In0.625Al0.375As0.6875Sb0.3125/ZnTe heterojunction (substrate: ZnSe0.5Te0.5(001)) | ML-HSE06+SOC (remark: this method failed a lab check) | conduction band offset (ZnTe relative to In0.625Al0.375As0.6875Sb0.3125) 0.94 eV
In0.25Ga0.75Sb/In0.1875Al0.8125As0.5Sb0.5 on InAs0.9375P0.0625(001) | ML-HSE06+SOC (remark: this method failed a lab check) | conduction band offset (In0.1875Al0.8125As0.5Sb0.5 relative to In0.25Ga0.75Sb) 0.34 eV
In0.125Ga0.875As0.625Sb0.375/AlSb0.75As0.25 heterojunction (substrate: InP(001)) | ML-HSE06+SOC (remark: this method failed a lab check) | conduction band offset (AlAs0.25Sb0.75 relative to In0.125Ga0.875As0.625Sb0.375) 0.54 eV
Hg0.0625Zn0.6875Cd0.25Se/AlP0.375As0.625 heterojunction (substrate: GaSb(001)) | ML-HSE06+SOC (remark: this method failed a lab check) | conduction band offset (AlAs0.625P0.375 relative to Hg0.0625Zn0.6875Cd0.25Se) 0.25 eV
Ga0.1875Al0.8125Sb/In0.625Al0.375As0.4375P0.5625 heterojunction (substrate: GaSb(001)) | ML-HSE06+SOC (remark: this method failed a lab check) | conduction band offset (In0.625Al0.375As0.4375P0.5625 relative to Al0.8125Ga0.1875Sb) -0.72 eV
InAs/InAs0.1875P0.75Sb0.0625 heterojunction (substrate: AlSb(001)) | ML-HSE06+SOC (remark: this method failed a lab check) | conduction band offset (InAs0.1875P0.75Sb0.0625 relative to InAs) 0.32 eV
Ga0.125Al0.875Sb/AlP0.375As0.625 heterojunction (substrate: InP(001)) | ML-HSE06+SOC (remark: this method failed a lab check) | conduction band offset (AlAs0.625P0.375 relative to Al0.875Ga0.125Sb) -0.42 eV
Hg0.6875Cd0.0625Mg0.25S0.6875Te0.3125/Ga0.125In0.875As heterojunction (substrate: ZnTe(110)) | ML-HSE06+SOC (remark: this method failed a lab check) | conduction band offset (In0.875Ga0.125As relative to Hg0.6875Cd0.0625Mg0.25S0.6875Te0.3125) -0.05 eV
Zn0.625Cd0.375Se/AlAs0.25Sb0.75 on In0.3Ga0.7As(001) | ML-HSE06+SOC (remark: this method failed a lab check) | conduction band offset (AlAs0.25Sb0.75 relative to Zn0.625Cd0.375Se) 0.56 eV
Ga0.375In0.625As/Al0.75Ga0.25As0.4375Sb0.5625 heterojunction (substrate: InP(110)) | ML-HSE06+SOC (remark: this method failed a lab check) | conduction band offset (Al0.75Ga0.25As0.4375Sb0.5625 relative to In0.625Ga0.375As) 0.96 eV
In0.1875Al0.375Ga0.4375P/GaAs heterojunction (substrate: In0.4375Ga0.5625As(001)) | ML-HSE06+SOC (remark: this method failed a lab check) | conduction band offset (GaAs relative to In0.1875Al0.375Ga0.4375P) -0.22 eV
Si0.09375Ge0.90625/Al0.0625Ga0.9375P on GaP(001) | ML-HSE06+SOC (remark: this method failed a lab check) | conduction band offset (Al0.0625Ga0.9375P relative to Si0.09375Ge0.90625) 0.20 eV